Q: What does ML-r2SCAN+rVV10 give for α-Ti₂Se (100) on top of rhombohedral RbTmS₂ (0001) (remark: this method failed a lab check)?
A: The work of separation is 0.26 J/m².

Q: What does ML-r2SCAN+rVV10 give for cementite-type Cr₃C (011) on top of orthorhombic Na₃AgO₂ (001) (remark: this method failed a lab check)?
A: The work of separation is 2.14 J/m².

Q: What does ML-r2SCAN+rVV10 give for tetragonal pentamolybdenum trisilicide (101) on top of cubic chromium nitride (100) (remark: this method failed a lab check)?
A: The work of separation is 2.96 J/m².

Q: What does ML-r2SCAN+rVV10 give for tetragonal silver aluminum selenide (103) on top of trigonal hafnium disulfide (0001) (remark: this method failed a lab check)?
A: The work of separation is 0.20 J/m².

Task: estimate the ML-r2SCAN+rVV10 result for body-centered tetragonal indium (101) on top of rhombohedral GST124 (0001) (remark: this method failed a lab check).
Answer: work of separation 0.46 J/m²

Task: estimate the ML-r2SCAN+rVV10 result for hexagonal tungsten disulfide (0001) on top of hexagonal magnesium diboride (0001) (remark: this method failed a lab check).
Answer: work of separation 0.83 J/m²

Task: estimate the ML-r2SCAN+rVV10 result for cubic aluminum arsenide (100) on top of orthorhombic strontium pyroniobate (010) (remark: this method failed a lab check).
Answer: work of separation 1.06 J/m²

Task: estimate the ML-r2SCAN+rVV10 result for cubic yttrium dodecaboride (111) on top of δ-NbN (100) (remark: this method failed a lab check).
Answer: work of separation 3.40 J/m²